Estimates, from a fitted model

For each compound: ML-estimated electron affinity χ [eV]; ML-estimated bulk modulus [GPa]; ML-estimated characteristic Debye temperature [K]; ML-estimated band gap [electron-volts]; ML-estimated volume per atom [Å³]
ZrGeSe2O8, 3.29 48 355 4.92 14.0
Cs1.3K3.7PbCBr3N2, 1.54 15 143 2.55 31
Cs3Co2As2Rh2, 1.87 31 161 0.61 27
CsRu, 1.80 17 101 1.67 38
CdHg(OCN)4, 2.94 24 211 4.00 14.8
Fe0.12Cu1.88O (Pn-3m), 3.76 120 199 2.34 12.8
CoAg3Br2Cl3, 4.39 29 143 2.60 24
CaAg2SiS4, 3.77 54 228 2.28 21
In1.66Sn0.34N2, 4.59 130 387 1.15 15.0
NaAu2Cl7, 5.26 14 131 2.23 26
Zn0.34Sn1.66N2, 4.24 120 398 1.50 14.4
AlGa2N3 (Cmc2_1), 2.88 200 698 4.14 11.1
PtRh2S5, 5.11 110 323 0.77 16.7
SnP2H5CBr3 (Pm-3m), 3.59 11 161 2.57 19.1
Cs3P, 0.57 14 108 1.05 43
K2P4PtC4Br2 (P2_1/c), 3.12 17 189 2.43 24